A fitted model's guesses for materials that may not exist (not calculations)

CePr₃B₈Os₆Ru₂ [P4/mmm] by ML-r²SCAN (remark: 4f moments left out) => slope of ln(magnetic moment) vs. ln(volume) 5.3
NiZr₃S₆ [R3̄] by ML-r²SCAN => slope of ln(magnetic moment) vs. ln(volume) 2.7
Zr₂Co₂Ir₂Pt₃Rh₃ [F4̄3m] by ML-r²SCAN => slope of ln(magnetic moment) vs. ln(volume) 0.7
Fe₂PdSn [Cmcm] by ML-r²SCAN => slope of ln(magnetic moment) vs. ln(volume) 0.5
BaBiV2O8 [P4mm] by ML-r2SCAN+U => slope of ln(magnetic moment) vs. ln(volume) 0.1
TiCrN2 [P63/mmc] by ML-r²SCAN => slope of ln(magnetic moment) vs. ln(volume) 1.3
Sn₂NiMnO₆ [R3] by ML-r2SCAN+U => slope of ln(magnetic moment) vs. ln(volume) 0.1
CsGdZnSeO₂ [P1̄] by ML-r2SCAN+rVV10 => slope of ln(magnetic moment) vs. ln(volume) 0.0
Bi2NiMoO6 [C2/c] by ML-r2SCAN+U => slope of ln(magnetic moment) vs. ln(volume) 0.1
Cu2CaB2O6 [P-1] by ML-r²SCAN => slope of ln(magnetic moment) vs. ln(volume) 0.0
HoIr5 [P6/mmm] by ML-r²SCAN (remark: 4f moments left out) => slope of ln(magnetic moment) vs. ln(volume) 7.6
LaIr [R3̄m] by ML-r2SCAN+rVV10 => slope of ln(magnetic moment) vs. ln(volume) 1.1
Y₃Mn₆B₈Te₆W₃ [P3m1] by ML-r²SCAN => slope of ln(magnetic moment) vs. ln(volume) 0.8
La₂Lu₃Mn₁₀Al₃₀Ga₂₀ [Cmmm] by ML-r²SCAN => slope of ln(magnetic moment) vs. ln(volume) 1.8
NiCoCrO₄ [P4₁22] by ML-r2SCAN+U => slope of ln(magnetic moment) vs. ln(volume) 0.3
BaFeCuF₆ [P312] by ML-r²SCAN => slope of ln(magnetic moment) vs. ln(volume) 0.0
Sr₂CuZnO₂Se₂ [P3m1] by ML-r²SCAN => slope of ln(magnetic moment) vs. ln(volume) 0.3
Sc2CrFe2B5 [P63/m] by ML-r²SCAN => slope of ln(magnetic moment) vs. ln(volume) 2.8
NbScMn4 [F-43m] by ML-r²SCAN => slope of ln(magnetic moment) vs. ln(volume) 1.7
VAuZn₆ [P4/mmm] by ML-r²SCAN => slope of ln(magnetic moment) vs. ln(volume) 2.1
Mn₂Fe₃Ni₂Sn₃B₂ [P1] by ML-r²SCAN => slope of ln(magnetic moment) vs. ln(volume) 1.0
CrNi₃B₂ [Fmm2] by ML-r²SCAN => slope of ln(magnetic moment) vs. ln(volume) 2.7
BaZnIrO₅ [C2/c] by ML-r²SCAN => slope of ln(magnetic moment) vs. ln(volume) 0.3
Ti₆AlV₃Rh₂ [Pmmm] by ML-r²SCAN => slope of ln(magnetic moment) vs. ln(volume) 3.4
Cr₂GaTeO₈ [P3̄m1] by ML-r2SCAN+U => slope of ln(magnetic moment) vs. ln(volume) 0.3
BaPdCr₂O₈ [P6₃mc] by ML-r²SCAN => slope of ln(magnetic moment) vs. ln(volume) 0.0
PtCo₆Al₅ [P2₁] by ML-r²SCAN => slope of ln(magnetic moment) vs. ln(volume) 2.3
TmCuLu₅O₁₀ [Ibam] by ML-r²SCAN (remark: 4f moments left out) => slope of ln(magnetic moment) vs. ln(volume) 0.0
Fe₂PtRu [F4̄3m] by ML-r²SCAN => slope of ln(magnetic moment) vs. ln(volume) 0.5
Ba₃Cu₃(PO₄)₄ [P2₁/c] by ML-r²SCAN => slope of ln(magnetic moment) vs. ln(volume) 0.0
Zr₈Al₃Zn₂₁Fe₄Ni₂₈ [P1] by ML-r²SCAN => slope of ln(magnetic moment) vs. ln(volume) 1.0
Mn₃Co₅Pt [I4/m] by ML-r²SCAN => slope of ln(magnetic moment) vs. ln(volume) 0.5